CoTe2 [Pnnm, orthorhombic]; ML-r2SCAN; vib. free energy (600 K): -180 meV atom⁻¹
MgZnPdBr6 [P-31c, trigonal]; ML-r2SCAN; vib. free energy (600 K): -207 meV atom⁻¹
NaLi3La2MgS6 [Fd-3m, cubic]; ML-r2SCAN; vib. free energy (600 K): -128 meV atom⁻¹
Li7NbO6 [R3, rhombohedral]; ML-r2SCAN; vib. free energy (600 K): -8 meV atom⁻¹
Ba2SeS [P4/mmm, tetragonal]; ML-r2SCAN; vib. free energy (600 K): -218 meV atom⁻¹
ZnMnFe2O6 [R3]; ML-r²SCAN+U; vib. free energy (600 K): -32 meV atom⁻¹
DyOF [Pmn21, orthorhombic]; ML-r²SCAN+U; vib. free energy (600 K): -82 meV atom⁻¹
Ba2ScO3F [Imm2, orthorhombic]; ML-r2SCAN; vib. free energy (600 K): -110 meV atom⁻¹
Hf7Ge7Ir2O32 [C2, monoclinic]; ML-r2SCAN; vib. free energy (600 K): -33 meV atom⁻¹
AlO3 [C2/m, monoclinic]; ML-r²SCAN+U+rVV10; vib. free energy (600 K): -7 meV atom⁻¹
GdTe3 [Cmcm, orthorhombic]; ML-r2SCAN; vib. free energy (600 K): -238 meV atom⁻¹
FeMoO4Cl [P4/nmm, tetragonal]; ML-r²SCAN+U; vib. free energy (600 K): -72 meV atom⁻¹
CrTiMoO6 [P42nm, tetragonal]; ML-r²SCAN+U; vib. free energy (600 K): -23 meV atom⁻¹
Ba2SeO [P4/mmm, tetragonal]; ML-r2SCAN; vib. free energy (600 K): -209 meV atom⁻¹
LuH3Au4O8 [P21]; ML-r2SCAN; vib. free energy (600 K): -13 meV atom⁻¹
benitoite-type BaZrSi3O9; ML-r2SCAN; vib. free energy (600 K): -14 meV atom⁻¹
Au2F3 [C2/c]; ML-r2SCAN; vib. free energy (600 K): -156 meV atom⁻¹
CoCr3RhO12 [P-1]; ML-r²SCAN+U; vib. free energy (600 K): -34 meV atom⁻¹
Re2O4Br5 [P1, triclinic]; ML-r²SCAN+rVV10; vib. free energy (600 K): -156 meV atom⁻¹
AlMoO4I [Cmm2, orthorhombic]; ML-r2SCAN; vib. free energy (600 K): -58 meV atom⁻¹
Ba3HfCu10Se10 [Fddd]; ML-r2SCAN; vib. free energy (600 K): -209 meV atom⁻¹
Y6MnBi2S14 [P3, trigonal]; ML-r2SCAN; vib. free energy (600 K): -146 meV atom⁻¹
RhSn2As3 [Cc, monoclinic]; ML-r²SCAN+rVV10; vib. free energy (600 K): -170 meV atom⁻¹
CdHAsO3 [R-3, rhombohedral]; ML-r2SCAN; vib. free energy (600 K): -29 meV atom⁻¹
Ti8SN4 [P-4m2]; ML-r2SCAN; vib. free energy (600 K): -46 meV atom⁻¹
sodalite-type Cd4Al6O12Te; ML-r2SCAN; vib. free energy (600 K): -43 meV atom⁻¹
Fr3Rb3InAs2P15 [C2/m, monoclinic]; ML-r²SCAN+rVV10; vib. free energy (600 K): -168 meV atom⁻¹
LuNbO4 [C2/m, monoclinic]; ML-r2SCAN; vib. free energy (600 K): -55 meV atom⁻¹
C6H6N4Sn2 [P21/c, monoclinic]; ML-r²SCAN+rVV10; vib. free energy (600 K): 102 meV atom⁻¹
Ba2CrVO6 [Fm-3m]; ML-r²SCAN+U; vib. free energy (600 K): -59 meV atom⁻¹
Cu4PtP8 [I41/a, tetragonal]; ML-r2SCAN; vib. free energy (600 K): -102 meV atom⁻¹
In2BiSe3 [C2, monoclinic]; ML-r2SCAN; vib. free energy (600 K): -242 meV atom⁻¹